crystal & symmetry & method & remark & estimated gap slope with log volume [eV] \\
\hline
GeO$_5$Sc$_2$ & I$\bar{4}$3d, #220 & ML-r²SCAN & - & -3.42 \\
AgP$_2$S$_6$Zn & C2, #5 & ML-r2SCAN+rVV10 & - & 1.15 \\
BiClO$_3$V & P6$_3$cm, #185 & ML-r2SCAN+U & - & 1.12 \\
Ba$_2$F$_8$Zr & I$\bar{4}$2m, #121 & ML-r²SCAN & - & -1.92 \\
Al$_2$As$_4$BaCa$_2$ & C2/m, #12 & ML-r2SCAN+rVV10 & - & 2.40 \\
CdAl2Se4 & Fd-3m & ML-r²SCAN & - & -5.58 \\
Ca$_3$CoO$_4$ & I$\bar{4}$3m, #217 & ML-r²SCAN & - & 2.00 \\
clinopyroxene manganese metagermanate & - & ML-r2SCAN+U & - & 2.04 \\
BaFGe & R$\bar{3}$m, #166 & ML-r²SCAN & - & -1.29 \\
CuO$_6$S$_2$Zn & P2$_1$/c, #14 & ML-r²SCAN & - & -0.27 \\
SrNd2CuO5 & P4/mbm, #127 & ML-r²SCAN & 4f levels left out & -0.71 \\
Al$_2$In$_6$O$_8$Pt & Fm$\bar{3}$m, #225 & ML-r²SCAN & - & -4.65 \\
C$_{14}$H$_6$LiGa$_7$ & C222$_1$, #20 & ML-r2SCAN+rVV10 & - & 0.26 \\
Ni$_4$O$_{27}$V$_9$ & P6$_1$22, #178 & ML-r2SCAN+rVV10 & - & 1.19 \\
CrF$_{46}$Na$_{22}$Ti$_7$ & P$\bar{1}$, #2 & ML-r2SCAN+U & - & 0.31 \\
BiFO$_3$Zn & P2$_1$, #4 & ML-r2SCAN+U & - & -1.00 \\
Sc$_2$Se$_4$Sn & C2/m, #12 & ML-r2SCAN+rVV10 & - & 4.01 \\
CaCdF$_6$Mg & C2/c, #15 & ML-r2SCAN+U & - & -2.77 \\
hexagonal perovskite Ba$_5$O$_{15}$Ta$_4$ & - & ML-r²SCAN & - & -0.05 \\
CsSe$_4$TmZr & P$\bar{1}$, #2 & ML-r2SCAN+rVV10 & 4f levels left out & 2.17 \\
Ca$_3$O$_9$Te$_2$ & P6$_3$/mmc, #194 & ML-r²SCAN & - & -3.57 \\
ScY(InO3)2 & R-3 & ML-r²SCAN & - & -5.34 \\
BiCl$_8$RbSn$_2$ & P$\bar{1}$, #2 & ML-r2SCAN+rVV10 & - & 1.41 \\
O$_4$SrTb$_2$ & P6$_3$, #173 & ML-r²SCAN & 4f levels left out & -0.20 \\